Machine-learning estimates, not calculations

Formula	Functional	Remark	Work of separation [J/m²]
Hf(0001) on PbWO4(101) (scheelite structure)	ML-r²SCAN+rVV10	this method failed a lab check: a work of adhesion's change between two substrates	1.74
F-43m SiC(111)B on P-3m1 ZrS2(0001)	ML-r²SCAN+rVV10	-	0.7
hafnium(0001)/Pb-terminated lead titanate (100) interface	ML-r²SCAN+rVV10	this method failed a lab check: a work of adhesion's change between two substrates	1.82
PtSn(10-10) grown on hafnium(10-11)	ML-r²SCAN+rVV10	-	3.3
Fd-3m MgCu2(100) on I4/m Nb4N5(001)	ML-r²SCAN+rVV10	-	2.21
Nb6C5(110) grown on dicobalt silicide (101)	ML-r²SCAN+rVV10	-	4.45
neodymium monoselenide (100) grown on lead fluoride (111)	ML-r²SCAN+rVV10	this method failed a lab check: work of separation	1.1
VNi3(101) grown on NbAu2(10-10)	ML-r²SCAN+rVV10	-	5
iron monoboride (210) grown on copper indium diselenide (110)	ML-r²SCAN+rVV10	this method failed a lab check: work of separation	1.16
hexagonal cobalt(0001) grown on titanium trialuminide (101)	ML-r²SCAN+rVV10	-	3.64
Ta2Ni(101) grown on hexagonal gallium nitride (10-10)	ML-r²SCAN+rVV10	this method failed a lab check: work of separation	3.13
rhodium silicide (111) grown on yttrium diboride (10-10)	ML-r²SCAN+rVV10	-	4.79
zirconium ditelluride (0001) grown on molybdenum diselenide (0001)	ML-r²SCAN+rVV10	this method failed a lab check: work of separation	0.3
Nb3Si2(110) grown on vanadium phosphide (10-10)	ML-r²SCAN+rVV10	-	3.95
sodium(111) grown on LuRh2(111)	ML-r²SCAN+rVV10	-	1.7
TiW(100) [bcc (100)] grown on CaPtO3(001)	ML-r²SCAN+rVV10	this method failed a lab check: work of separation	4.99
P6/mmm YCu5(0001) on P4/nmm Ta2Se(001)	ML-r²SCAN+rVV10	-	1.15
magnesium(0001) grown on calcium hydride bromide (001)	ML-r²SCAN+rVV10	this method failed a lab check: work of separation	0.12
Ru2B3(10-10) grown on CdZnTe2(100) [zincblende (110)]	ML-r²SCAN+rVV10	this method failed a lab check: work of separation	1.17
aluminum phosphide (110) grown on magnesium metavanadate (001)	ML-r²SCAN+rVV10	-	0.93
zirconium silicon selenide (001) grown on CZTS(100)	ML-r²SCAN+rVV10	this method failed a lab check: work of separation	0.19
sodium chloride (110) grown on bismuth stannate (110)	ML-r²SCAN+rVV10	-	0.44
hexagonal cobalt(10-11) grown on palladium(111)	ML-r²SCAN+rVV10	-	3.99
Fd-3m HfMo2(110) on F-43m GaP(110)	ML-r²SCAN+rVV10	this method failed a lab check: work of separation	3.53